Ni3In2Te2 [R-3m] by ML-DFT-r2SCAN → width of hyperbolic range 0.000 eV
Pn-3m Ag2O(110) on I-42d CuGaSe2(110) by ML-r2SCAN+rVV10 → interface dipole -0.52 eV
MgNi2Bi3WO11 [I-4] by ML-r2SCAN+U → elastic constant (C11) 201 GPa
BaMgCuN [P2/m] by ML-DFT-r2SCAN → interband ε2 (1.5 eV) 9.4
Y4FeTe3 [Pm-3m] by ML-r2SCAN+rVV10 → largest atomic moment 2.37 μB
PdP10 [P-1], neutral P vacancy, P-rich by ML-r2SCAN+rVV10 → change of net moment 1.02 μB
TeSe2 [R-3m], H interstitial defect, at the allowed chemical potentials that minimize its formation energy by ML-r2SCAN+rVV10 with HSE06 band edges (remark: further charges may be stable) → formation energy with Fermi level at valence band top (charge +1) 0.71 eV
FeP2 [Pna21] by ML-DFT-r2SCAN → refractive index 4.31